Estimates, from a fitted model

Columns: ML-estimated band-gap energy [eV]; ML-estimated dielectric constant; ML-estimated ΔH_f [eV atom⁻¹]; ML-estimated Debye temperature θ_D [K]
Mg3Co2S6 (R-3c) is 1.3 11 -1.07 360
Cr4Cd2In2Se11 is 1.1 13 -0.70 210
Zn2GeSe4 is 2.1 10 -0.64 250
Co2SiPbSe6 is 1.0 17 -0.45 200
Zn0.15Cd0.85Al2Se4 is 3.1 9 -0.99 250
Rb1.96K0.04AgBiBr6 is 2.1 13 -1.22 140
Mn0.6Eu2.4S4 is 1.5 16 -1.97 260
Na4GeSe4 is 2.5 9 -1.06 200